Values estimated by a neural network for possibly hypothetical materials (not simulated directly).

Calculations on single-layer WSi2N4 on a 1T-TaSe2 electrode with ML-r2SCAN+rVV10 with HSE06 band edges (remark: this method failed a lab check) yield an n-SBH of 2.01 eV.
With ML-r2SCAN+rVV10 with HSE06 band edges, we obtain for single-layer GaS on a Rh (110) electrode (remark: this method failed a lab check) an n-SBH of 0.97 eV.